At the ML-r²SCAN+rVV10 level, a-In0.37Sn0.29Ge0.26Ga0.08O1.775 (remark: a learned potential made the glass) shows a mass per unit volume of 6.1 g/cc.

According to ML-r²SCAN+rVV10, a-Si0.52P0.34Y0.14O2.1 (remark: a learned potential made the glass) has a mass per unit volume of 2.7 g/cc.